Surrogate-model predictions

{"formula": "magnesium(0001)/lithium chloride (110)", "xc": "estimated r²SCAN+rVV10", "remark": "this method failed a lab check: a work of adhesion's change between two substrates", "ideal work of separation (W_sep) [J m-2]": 0.3}
{"formula": "MAX-phase V₂GaC(0001)/silica(101) [I-42d] junction", "xc": "estimated r²SCAN+rVV10", "remark": "this method failed a lab check: work of separation", "separation work [J m-2]": 3.07}
{"formula": "cubic BaNbO₃(111)/rhombohedral sodium bismuthate (0001) junction", "xc": "estimated r²SCAN+rVV10", "remark": "this method failed a lab check: work of separation", "separation work [J m-2]": 6.86}
{"formula": "P4/mmm Ba2Nb5O9(001) on Pm-3m NdCd(100)", "xc": "estimated r²SCAN+rVV10", "separation work [J m-2]": 1.93}